These calculated values have been blurred a little, so none is exact

We ran approximate HSE06 hybrid DFT on the Al_Si-C_i complex in 4H-SiC and found that its E_b for neutral defects (> 0 is attractive) is 2.49 eV. When the N_O-H_i complex in HfO2 [Pca21, No. 29] is calculated with approximate HSE06 hybrid DFT, the E_b for (N_O–H_i)^4+ from N_O^3+ + H_i^1+ (> 0 is attractive) is -0.11 eV.